Predictions of a model fitted to DFT.

crystal	theory	remark	hole barrier from the first layer into the second layer [eV]
AlAs/GaAs0.3125P0.6875, pseudomorphic on GaP(001)	ML-HSE06 with spin–orbit coupling	this method failed a lab check	-0.15
InAs0.5P0.5/MgS0.4375Se0.5625, pseudomorphic on Si0.25Ge0.75(001)	ML-HSE06 with spin–orbit coupling	this method failed a lab check	1.98
Si0.96875Sn0.03125/GaAs on Al0.375Ga0.625P(001)	ML-HSE06 with spin–orbit coupling	this method failed a lab check	-0.33
In0.4375Ga0.5625As/Si0.03125Ge0.96875, pseudomorphic on Ge(110)	ML-HSE06 with spin–orbit coupling	this method failed a lab check	-0.33
InAs0.5Sb0.5/In0.6875Al0.3125As0.9375Sb0.0625, pseudomorphic on GaAs(001)	ML-HSE06 with spin–orbit coupling	this method failed a lab check	0.77
ZnS0.25Se0.5625Te0.1875/In0.4375Al0.1875Ga0.375As, pseudomorphic on In0.4375Ga0.5625As(001)	ML-HSE06 with spin–orbit coupling	this method failed a lab check	-0.47
In0.4375Ga0.5625As0.4375Sb0.5625/InAs, pseudomorphic on InP(001)	ML-HSE06 with spin–orbit coupling	this method failed a lab check	0.48
In0.375Al0.4375Ga0.1875As/Zn0.375Mg0.625Se0.875Te0.125 on GaAs(001)	ML-HSE06 with spin–orbit coupling	this method failed a lab check	0.95
In0.0625Al0.625Ga0.3125N/Mg0.1875Zn0.8125O, pseudomorphic on GaN(0001)	ML-HSE06 with spin–orbit coupling	this method failed a lab check	-0.28
InAs/AlAs0.0625Sb0.9375, pseudomorphic on GaSb(001)	ML-HSE06 with spin–orbit coupling	this method failed a lab check	-0.16
Si0.96875Sn0.03125/In0.375Ga0.625P on Si0.25Ge0.75(110)	ML-HSE06 with spin–orbit coupling	this method failed a lab check	0.33
In0.125Al0.75Ga0.125As/In0.75Ga0.25As0.875P0.125, pseudomorphic on GaAs0.375Sb0.625(001)	ML-HSE06 with spin–orbit coupling	this method failed a lab check	-0.20
GaAs/In0.3125Al0.6875P, pseudomorphic on In0.875Al0.125P(110)	ML-HSE06 with spin–orbit coupling	this method failed a lab check	0.73
In0.8125Ga0.1875As/In0.25Al0.75As0.1875Sb0.8125, pseudomorphic on AlAs0.375Sb0.625(001)	ML-HSE06 with spin–orbit coupling	this method failed a lab check	-0.38
Al0.625Ga0.375As/In0.125Al0.875As0.9375Sb0.0625, pseudomorphic on GaAs(001)	ML-HSE06 with spin–orbit coupling	this method failed a lab check	-0.07
In0.1875Ga0.8125P/In0.0625Al0.9375As, pseudomorphic on AlAs(001)	ML-HSE06 with spin–orbit coupling	this method failed a lab check	0.16
Cd0.25Mg0.75Te/Hg0.6875Zn0.3125Te, pseudomorphic on CdTe(001)	ML-HSE06 with spin–orbit coupling	this method failed a lab check	-0.86
InAs0.625P0.375/In0.8125Al0.125Ga0.0625As0.75Sb0.25, pseudomorphic on InAs(001)	ML-HSE06 with spin–orbit coupling	this method failed a lab check	-0.28
AlSb/Al0.1875Ga0.8125As0.625P0.375 on GaAs(110)	ML-HSE06 with spin–orbit coupling	this method failed a lab check	0.97
Al0.0625Ga0.9375N/In0.1875Al0.8125N, pseudomorphic on In0.25Ga0.75N(0001)	ML-HSE06 with spin–orbit coupling	this method failed a lab check	0.29
MgS0.4375Se0.5625/In0.8125Ga0.1875As0.9375P0.0625, pseudomorphic on GaAs(001)	ML-HSE06 with spin–orbit coupling	this method failed a lab check	-2.13
In0.75Al0.25As/AlAs0.6875Sb0.3125, pseudomorphic on InP(001)	ML-HSE06 with spin–orbit coupling	this method failed a lab check	0.04
In0.1875Al0.4375Ga0.375As/Zn0.5625Mg0.4375S0.125Se0.875, pseudomorphic on Zn0.875Cd0.125Se(001)	ML-HSE06 with spin–orbit coupling	this method failed a lab check	1.20
Al0.3125Ga0.6875As/Zn0.6875Mg0.3125Te, pseudomorphic on Al0.3125Ga0.6875As(001)	ML-HSE06 with spin–orbit coupling	this method failed a lab check	-0.33
In0.625Ga0.375As0.375Sb0.625/In0.3125Al0.5Ga0.1875As0.25P0.75 on GaP(110)	ML-HSE06 with spin–orbit coupling	this method failed a lab check	1.65
In0.4375Ga0.5625As0.6875P0.3125/AlAs0.4375P0.5625, pseudomorphic on GaAs(001)	ML-HSE06 with spin–orbit coupling	this method failed a lab check	0.74
AlAs0.75Sb0.25/Al0.375Ga0.625As0.5P0.5, pseudomorphic on AlAs0.75Sb0.25(001)	ML-HSE06 with spin–orbit coupling	this method failed a lab check	0.02
Zn0.5625Cd0.4375Se/In0.625Ga0.375As0.625Sb0.375, pseudomorphic on InP(001)	ML-HSE06 with spin–orbit coupling	this method failed a lab check	-1.35
GaAs0.375Sb0.625/Al0.25Ga0.75Sb, pseudomorphic on GaAs(001)	ML-HSE06 with spin–orbit coupling	this method failed a lab check	-0.23
AlP0.875Sb0.125/In0.375Ga0.625P on GaAs0.1875P0.8125(110)	ML-HSE06 with spin–orbit coupling	this method failed a lab check	-0.18
Al0.75Ga0.25P/Al0.125Ga0.875As0.625P0.375, pseudomorphic on AlP0.875Sb0.125(110)	ML-HSE06 with spin–orbit coupling	this method failed a lab check	-0.68
Si0.5625Ge0.3125Sn0.125/In0.5625Ga0.4375As0.625P0.375, pseudomorphic on Ge(110)	ML-HSE06 with spin–orbit coupling	this method failed a lab check	0.28